Machine-learning estimates, not calculations

Task: estimate the estimated r2SCAN+rVV10 result for the Zn2PN3 (100) (Cmc21)/BN (110) (F-43m) interface.
Answer: work per unit area to separate the interface into two free surfaces 0.7 J/m2

Task: estimate the estimated r2SCAN+rVV10 result for Cmcm CaPtO3(010) on I41/amd GdVO4(100).
Answer: work per unit area to separate the interface into two free surfaces 1.21 J/m2

Q: What does estimated r2SCAN+rVV10 give for the ZrSi2 (010) (Cmcm)/Zr (0001) (P63/mmc) interface?
A: The work per unit area to separate the interface into two free surfaces is 4.52 J/m2.

Task: estimate the estimated r2SCAN+rVV10 result for Al(001) on ZrSiO4(100) (zircon structure) (remark: this method failed a lab check: a work of adhesion's change between two substrates).
Answer: reversible work per unit area to separate the interface into two free surfaces 1.02 J/m2

Task: estimate the estimated r2SCAN+rVV10 result for I4/mmm TiAl3(112) on R-3 La4Ti3O12(0001) (remark: this method failed a lab check: work of separation).
Answer: work per unit area to separate the interface into two free surfaces 1.2 J/m2

Q: What does estimated r2SCAN+rVV10 give for the InP (110) (F-43m)/K3As (0001) (P63/mmc) interface?
A: The work per unit area to separate the interface into two free surfaces is 0.53 J/m2.

Q: What does estimated r2SCAN+rVV10 give for Pb (111)/N-terminated tungsten carbide-structured TaN (0001) (remark: this method has passed no lab check, and failed one on pairs that react)?
A: The reversible work per unit area to separate the interface into two free surfaces is 1.61 J/m2.

Task: estimate the estimated r2SCAN+rVV10 result for the In (110) (I4/mmm)/Zn3Mo2O9 (001) (P21/m) interface (remark: this method failed a lab check: work of separation).
Answer: work per unit area to separate the interface into two free surfaces 0.47 J/m2

Q: What does estimated r2SCAN+rVV10 give for the Pd4Se (100) (P-421c)/ZrH2 (101) (I4/mmm) interface?
A: The work per unit area to separate the interface into two free surfaces is 3.13 J/m2.

Task: estimate the estimated r2SCAN+rVV10 result for the Cu2O (111) (Pn-3m)/Ba5Ta4O15 (0001) (P-3m1) interface.
Answer: work per unit area to separate the interface into two free surfaces 0.74 J/m2

Task: estimate the estimated r2SCAN+rVV10 result for P4/mmm CuAu(101) on R-3m AgInO2(01-12) (remark: this method failed a lab check: work of separation).
Answer: work per unit area to separate the interface into two free surfaces 1.32 J/m2

Q: What does estimated r2SCAN+rVV10 give for Cmcm SrSn(010) on C2/m TaAs2(10-1)?
A: The work per unit area to separate the interface into two free surfaces is 1.13 J/m2.

Task: estimate the estimated r2SCAN+rVV10 result for the CaSnO3 (10-14) (R-3)/Bi2S3 (100) (Pnma) interface.
Answer: work per unit area to separate the interface into two free surfaces 0.6 J/m2

Task: estimate the estimated r2SCAN+rVV10 result for the Ti3B4 (001) (Immm)/NiB (111) (Cmcm) interface.
Answer: work per unit area to separate the interface into two free surfaces 4.69 J/m2

Task: estimate the estimated r2SCAN+rVV10 result for the HfIr3 (100) (Pm-3m)/Sr2Nb2O7 (010) (Cmc21) interface (remark: this method failed a lab check: work of separation).
Answer: work per unit area to separate the interface into two free surfaces 1.66 J/m2

Q: What does estimated r2SCAN+rVV10 give for the PtTe2 (0001) (P-3m1)/AgBr (110) (Fm-3m) interface (remark: this method failed a lab check: work of separation)?
A: The work per unit area to separate the interface into two free surfaces is 0.43 J/m2.

Q: What does estimated r2SCAN+rVV10 give for Im-3m Li(111) on Fddd TiGe2(010)?
A: The work per unit area to separate the interface into two free surfaces is 1.93 J/m2.

Task: estimate the estimated r2SCAN+rVV10 result for the NbIr (100) (P4/mmm)/PtO2 (100) (Pnnm) interface (remark: this method failed a lab check: work of separation).
Answer: work per unit area to separate the interface into two free surfaces 5.18 J/m2

Task: estimate the estimated r2SCAN+rVV10 result for the Nb3Te (100) (Pm-3n)/LiBr (110) (Fm-3m) interface (remark: this method failed a lab check: work of separation).
Answer: work per unit area to separate the interface into two free surfaces 0.67 J/m2

Q: What does estimated r2SCAN+rVV10 give for the SrNbO3 (010) (Pnma)/MnPt (001) (P4/mmm) interface?
A: The work per unit area to separate the interface into two free surfaces is 3.35 J/m2.

Task: estimate the estimated r2SCAN+rVV10 result for the RuAl (110) (Pm-3m)/La2O2Te (102) (I4/mmm) interface (remark: this method failed a lab check: work of separation).
Answer: work per unit area to separate the interface into two free surfaces 1.13 J/m2

Task: estimate the estimated r2SCAN+rVV10 result for the Ba2Nb5O9 (001) (P4/mmm)/RuSb2 (110) (Pnnm) interface (remark: this method failed a lab check: work of separation).
Answer: work per unit area to separate the interface into two free surfaces 1.05 J/m2

Task: estimate the estimated r2SCAN+rVV10 result for Im-3m Ir3Ge7(110) on I-4 Ti3Ge(110).
Answer: work per unit area to separate the interface into two free surfaces 2.89 J/m2

Task: estimate the estimated r2SCAN+rVV10 result for the Nb4AlC3 (0001) (P63/mmc)/Na2S (111) (Fm-3m) interface (remark: this method failed a lab check: work of separation).
Answer: work per unit area to separate the interface into two free surfaces 0.84 J/m2

Q: What does estimated r2SCAN+rVV10 give for the Al2O3 (0001) (R-3c)/CaMg2Sb2 (0001) (P-3m1) interface?
A: The work per unit area to separate the interface into two free surfaces is 2.36 J/m2.

Task: estimate the estimated r2SCAN+rVV10 result for the Mo5Si3 (100) (I4/mcm)/InSe (0001) (P-6m2) interface (remark: this method failed a lab check: work of separation).
Answer: work per unit area to separate the interface into two free surfaces 1.62 J/m2

Task: estimate the estimated r2SCAN+rVV10 result for the SrO (100) (Fm-3m)/SnSe (111) (Cmcm) interface.
Answer: work per unit area to separate the interface into two free surfaces 0.68 J/m2

Task: estimate the estimated r2SCAN+rVV10 result for Mo (110)/ScN (001) (remark: this method failed its lab check).
Answer: reversible work per unit area to separate the interface into two free surfaces 2.19 J/m2

Q: What does estimated r2SCAN+rVV10 give for the CdSiAs2 (110) (I-42d)/Sr2Sn (001) (Pnma) interface?
A: The work per unit area to separate the interface into two free surfaces is 1.14 J/m2.

Task: estimate the estimated r2SCAN+rVV10 result for the MoSi2 (001) (I4/mmm)/Ca (110) (Fm-3m) interface.
Answer: work per unit area to separate the interface into two free surfaces 2.49 J/m2

Task: estimate the estimated r2SCAN+rVV10 result for I41/amd Sn(101) on Cmc21 Y3GaO6(110) (remark: this method failed a lab check: work of separation).
Answer: work per unit area to separate the interface into two free surfaces 0.71 J/m2

Task: estimate the estimated r2SCAN+rVV10 result for Ca (111)/Mo-terminated MoB2 (0001) (remark: this method has passed no lab check, and failed one on pairs that react).
Answer: reversible work per unit area to separate the interface into two free surfaces 2.23 J/m2